# Predictions of a model fitted to DFT for possibly hypothetical materials

Q: What does ML-DFT-r2SCAN give for the (1 1 1) surface plane of monoclinic Ni₃Ir₄ (C2/m)?
A: The work function is 4.96 eV.

Q: What does an ML model of a dielectric-dependent hybrid + spin-orbit coupling give for the LaScO₃/Bi₀.₅La₀.₅LuO₃ heterojunction on a (001) BiScO₃ substrate (remark: this method failed a lab check)?
A: The hole barrier from the first layer into the second is -0.94 eV.